Machine-learning estimates, not calculations

Compound, Symmetry, Case, Method, Remark, Result
hexagonal La2O3, -, Ca on La's site next to Y on La's site, ML-predicted HSE06, -, binding energy (attraction positive) for Ca_La(-1) + Y_La(0) → Ca_La–Y_La(-1) 0.08 eV
monoclinic ZrO2, -, Ca on Zr's site next to Hf on Zr's site, ML-HSE06, -, binding energy (positive if they attract) (between neutral defects) 0.02 eV
zinc-blende ZnS, F-43m, nickel atom at an interstitial site beside tantalum at a zinc site, estimated HSE06, shallow levels aren't counted, E(0/-1) − E_VBM 3.01 eV
InGaZnO4, P2/m, "nearest-neighbor pair of Y replacing a Zn atom and Lu in place of one Ga atom, an ordered alloy", estimated HSE06, -, charge-neutral pair binding energy 0.09 eV